We used a machine-learned model to estimate what the named method would give for every value below; these are not calculations or measurements. Some random noise has been added.

The ML-predicted HSE result for the E_bind (neutral pair from neutral constituents, > 0 is attractive) of Ag on Si's site next to interstitial Zr in zinc-blende SiGe (F-43m, an ordered alloy) is 2.4 eV.
The ML-predicted r²SCAN+rVV10 prediction for the relaxed work of adhesion of Nb(110) in contact with Ta-ended TaN(0001) (tungsten carbide structure) across an interface containing boron at a coverage of 1 ML (remark: this method has passed no lab check, and failed one on pairs that react) is 5.4 J/m^2.
Note that the ML-predicted HSE binding energy (positive if they attract) (between neutral defects) for substitutional Cl neighboring substitutional Si (Cl_Ge–Si_Ge) in α-Ge is 0.45 eV.
If you need the relaxed work of separation (impurity left on the energetically preferred surface) for the Cu(001)-on-HfSiO4(101) (zircon type) interface carrying chlorine impurities at 2.6e14 cm⁻² (remark: this method failed a lab check: a work of adhesion's change between two substrates), ML-predicted r²SCAN+rVV10 gives 0.52 J/m^2.
Our ML-predicted r²SCAN+rVV10 estimate of the relaxed separation work (lower of the values for leaving the impurity on the film or on the substrate) for W(110) on PtSi(111) (MnP type) with hydrogen impurities at 9.0e14 cm⁻² between them (remark: this method has passed no lab check, and failed one on pairs that react) is 2.4 J/m^2.
Turning to Ag(111) bonded to LaOBr(001) (matlockite type) with chlorine at an areal density of 12.2 nm^-2 in between (remark: not checked against measurements), the ML-predicted r²SCAN impurity-modified work of separation amounts to 0.03 J/m^2.
Based on ML-predicted HSE, the association energy (isolated defects minus complex) for neutral defects for N on O's site next to interstitial Nb in α-quartz SiO2 (P3221) is estimated at 6.12 eV.
